Estimates, from a fitted model

For each compound: ML-estimated shear modulus [gigapascals]; ML-estimated heat of formation [eV/atom]; ML-estimated thermal conductivity λ [W/(m K)]; ML-estimated fusion temperature [kelvin]
Ce2TlGe2 32.3 -0.74 3.03 1485
Gd0.5Ce0.5Ni 22.0 -0.34 14.9 1154
Ni4O 66 -0.32 27.9 1445
Al0.48In0.52CuTe2 21.9 -0.40 2.95 1133
In2BiSb 17.1 -0.09 1.73 529
HoOs3Si2 (P6/mmm) 101 -0.54 10.5 2441
ordered In0.5Ga0.5Sb0.5P0.5 32.8 -0.28 5.7 1023
Si2As2O (Cmc21) 24.3 -0.85 6.5 1238
TiCoCl6 11.9 -1.46 1.17 615
Ti6GaClC4 113 -1.05 13.2 2343
potassium calcium trifluoride 28.1 -3.74 4.44 1409
Na3Ho2I3Br6 7.2 -1.84 0.57 851
Zn2Pt 42.8 -0.46 72 1234
Sn0.85Bi0.15 16.8 -0.04 20.8 483